Estimates from a network trained on simulations for possibly hypothetical materials:

We ran ML-HSE06 hybrid DFT on a RbSeO2F(001) slab [P2_1/m] (from the bulk band edges) and found that its ionization energy is 6.89 eV.
When a TlHoS2(10-14) slab [R-3m] (from the bulk band edges) is calculated with ML-r²SCAN+rVV10 (remark: 4f levels left out), the ionization energy is 4.42 eV.
We ran ML-HSE06 hybrid DFT on the (-112) surface of Mg7Sn6As13P3 [P-1] (from the bulk band edges) and found that its ionization energy is 5.14 eV.
We ran ML-r²SCAN+rVV10 on a C8H6N2O(010) slab [P2_1/c] (from the bulk band edges) and found that its ionization energy is 5.43 eV.
We ran ML-HSE06 hybrid DFT on the (111) surface of Na3SmAs2S8 [C2/c] (from the bulk band edges) (remark: 4f levels left out) and found that its ionization energy is 5.94 eV.
When a strontium hydride(013) slab [Pnma] (from the bulk band edges) is calculated with ML-HSE06 hybrid DFT, the ionization energy is 5.37 eV.
We ran ML-r2SCAN meta-GGA on a ScGa3N4(010) slab [Cm] (from the bulk band edges) and found that its ionization energy is 5.25 eV.
When the (311) surface of InGa7Sb8 [F-43m] (from the bulk band edges) is calculated with ML-r²SCAN+rVV10, the ionization energy is 4.51 eV.
We ran ML-r²SCAN+U on a MnGeF6(10-14) slab [R-3] (from the bulk band edges) and found that its ionization energy is 8.54 eV.
We ran ML-r²SCAN+rVV10 on a Sr2As2S5(010) slab [Pca2_1] (from the bulk band edges) and found that its ionization energy is 5.34 eV.
When a Se5S(111) slab [P2/c] (from the bulk band edges) is calculated with ML-r²SCAN+rVV10, the ionization energy is 5.31 eV.
We ran ML-HSE06 hybrid DFT on a GdTeAt(001) slab [Pmmn] (from the bulk band edges) and found that its ionization energy is 6.05 eV.
When the (60-1) surface of Sb2S5 [C2/m] (from the bulk band edges) is calculated with ML-r²SCAN+rVV10, the ionization energy is 5.57 eV.
We ran ML-HSE06 hybrid DFT on a BaZnRu2O6(100) slab [C2/c] (from the bulk band edges) and found that its ionization energy is 4.61 eV.
We ran ML-HSE06 hybrid DFT on a KTlCdBr4(110) slab [P2_1/m] (from the bulk band edges) and found that its ionization energy is 6.93 eV.
When a Ba2CrNbO6(210) slab [Fm-3m] (from the bulk band edges) is calculated with ML-r²SCAN+U, the ionization energy is 4.54 eV.